Neural-network predictions for known or invented materials:

We ran ML-r2SCAN+rVV10 on W and Hf on each other's sites in HfW2O8 (space group P-3m1) (charge: 0) and found that its energy to exchange two nearby atoms is 3.4 eV.